Estimated by a model fitted to DFT

alpha-quartz silica (space group P3_221, No. 154), nearest-neighbor Ge_Si–Ca_Si pair by estimated hybrid DFT (HSE06) (remark: shallow levels aren't counted) => (2+/+) thermodynamic transition level above the valence band edge 0.12 eV